Compound, Theory, Predicted energy gap of Hg0.625Cd0.375S0.3125Se0.6875 [eV]
Hg0.625Cd0.375S0.3125Se0.6875–ZnTe heterointerface on In0.875Al0.125As(001), ML-HSE06 + spin-orbit coupling, 0.439